Table 1. Selected properties of Cs2Si(AsS3)2. ML-estimated melting point: 787 K
Table 1. Selected properties of SnH16S3O7. ML-estimated atomic volume Ω: 11.70 Å³
Table 1. Selected properties of SmInSb2. ML-estimated atomic volume Ω: 27.9 Å³
Table 1. Selected properties of NiSeCdO. ML-estimated band gap E_g: 0.60 eV
Table 1. Selected properties of FeHgTe2. ML-estimated band gap E_g: 0.61 eV
Table 1. Selected properties of Hf0.9Pt0.1 (I-43m). ML-estimated melting point: 2164 K
Table 1. Selected properties of WSN4. ML-estimated total thermal conductivity: 7.8 W m⁻¹ K⁻¹
Table 1. Selected properties of Sr9W2Se2Br12O13. ML-estimated band gap E_g: 2.85 eV